Estimated by a model fitted to DFT

surrogate r²SCAN+rVV10 run on Mo2C (101) (Pbcn) deposited on Co2AlSi2 (0001) (P-3m1) finished: work of separation = 3.85 J/m²
surrogate r²SCAN+rVV10 run on Nb3Au (110) (Pm-3n) deposited on Y3Ge4 (001) (Cmcm) finished: work of separation = 3.07 J/m²
surrogate r²SCAN+rVV10 run on ZrMo2 (111) (Fd-3m) deposited on Ca (111) (Fm-3m) finished: work of separation = 2.43 J/m²
surrogate r²SCAN+rVV10 run on Co2FeSi (111) (Fm-3m) deposited on AuSn4 (001) (Ccce) finished: work of separation = 2.83 J/m²
surrogate r²SCAN+rVV10 run on KSmS2 (0001) (R-3m) deposited on Ge2Sb2Te5 (0001) (P-3m1) finished: work of separation = 0.25 J/m²
surrogate r²SCAN+rVV10 run on BaNb7O9 (001) (P4/mmm) deposited on C (0001) (P6_3/mmc) finished: work of separation = 0.78 J/m²
surrogate r²SCAN+rVV10 run on Pm-3m TiRu(111) on P63/mmc Na3P(10-10) (remark: this method failed a lab check: work of separation) finished: work of separation = 1.59 J/m²
surrogate r²SCAN+rVV10 run on I4/mmm Pt2Si(100) on Ibam SiSe2(010) (remark: this method failed a lab check: work of separation) finished: work of separation = 0.57 J/m²
surrogate r²SCAN+rVV10 run on NiMnSb (111) (F-43m) deposited on ZnF2 (110) (P4_2/mnm) (remark: this method failed a lab check: work of separation) finished: work of separation = 1.47 J/m²
surrogate r²SCAN+rVV10 run on CsBr (110) (Pm-3m) deposited on HfSiO4 (100) (I4_1/amd) finished: work of separation = 0.64 J/m²
surrogate r²SCAN+rVV10 run on Cmcm NbB(111) on Fm-3m Pt(100) finished: work of separation = 5.6 J/m²
surrogate r²SCAN+rVV10 run on P42/mnm MgF2(110) on Pna21 ZnCl2(010) finished: work of separation = 0.64 J/m²
surrogate r²SCAN+rVV10 run on Pt(001) on RhSi(001) (FeSi structure) (remark: this method has passed no lab check, and failed one on pairs that react) finished: work of separation = 3.75 J/m²
surrogate r²SCAN+rVV10 run on Ni3Si (100) (Pm-3m) deposited on LaRu2 (100) (Fd-3m) finished: work of separation = 3.82 J/m²
surrogate r²SCAN+rVV10 run on GeTe (11-20) (R3m) deposited on AgInSe2 (110) (I-42d) finished: work of separation = 0.66 J/m²
surrogate r²SCAN+rVV10 run on TiAl3 (101) (I4/mmm) deposited on LaBi (100) (Fm-3m) finished: work of separation = 1.52 J/m²
surrogate r²SCAN+rVV10 run on Ni3P (110) (I-4) deposited on V3B4 (001) (Immm) finished: work of separation = 4.96 J/m²
surrogate r²SCAN+rVV10 run on CuSe2 (101) (Pnnm) deposited on Si (100) (Fd-3m) (remark: this method failed a lab check: work of separation) finished: work of separation = 1.62 J/m²
surrogate r²SCAN+rVV10 run on Co (10-10) (P6_3/mmc) deposited on HoMg (100) (Pm-3m) finished: work of separation = 3.37 J/m²
surrogate r²SCAN+rVV10 run on PtTe2 (0001) (P-3m1) deposited on Zr5Al3C (0001) (P6_3/mcm) finished: work of separation = 2.06 J/m²
surrogate r²SCAN+rVV10 run on Pm-3m TiRe(100) on Pm-3m SrTiO3(100) (remark: this method failed a lab check: work of separation) finished: work of separation = 2.42 J/m²
surrogate r²SCAN+rVV10 run on ThTe (110) (Pm-3m) deposited on CaZnF4 (101) (I4_1/a) (remark: this method failed a lab check: work of separation) finished: work of separation = 1.66 J/m²
surrogate r²SCAN+rVV10 run on ThIr5 (0001) (P6/mmm) deposited on TaO2 (110) (P4_2/mnm) finished: work of separation = 3.04 J/m²
surrogate r²SCAN+rVV10 run on CuAlO2 (01-12) (R-3m) deposited on Sr2Ta2O7 (010) (Cmcm) finished: work of separation = 0.85 J/m²
surrogate r²SCAN+rVV10 run on MgTe (10-10) (P6_3mc) deposited on Mg4Nb2O9 (0001) (P-3c1) finished: work of separation = 0.88 J/m²
surrogate r²SCAN+rVV10 run on Mo5Si3 (101) (W5Si3 type)/Pb (001) interface (remark: this method has passed no lab check, and failed one on pairs that react) finished: work of separation = 1.92 J/m²
surrogate r²SCAN+rVV10 run on FePt (001) (P4/mmm) deposited on K (110) (Im-3m) finished: work of separation = 1.33 J/m²
surrogate r²SCAN+rVV10 run on Pm-3m ZrRu(100) on P63/mmc Be(10-10) finished: work of separation = 4.78 J/m²
surrogate r²SCAN+rVV10 run on CuScO2 (11-20) (P6_3/mmc) deposited on AlP (110) (F-43m) finished: work of separation = 1.21 J/m²
surrogate r²SCAN+rVV10 run on Pm-3m SrZrO3(110) on Pm-3m BaZrO3(100) finished: work of separation = 1.23 J/m²
surrogate r²SCAN+rVV10 run on SiC (10−10) (4H structure)/Cu (001) interface (remark: this method failed its lab check) finished: work of separation = 2.93 J/m²
surrogate r²SCAN+rVV10 run on Nb3Al2C (100) (P4_132) deposited on AgYTe2 (001) (P-42_1m) (remark: this method failed a lab check: work of separation) finished: work of separation = 1.75 J/m²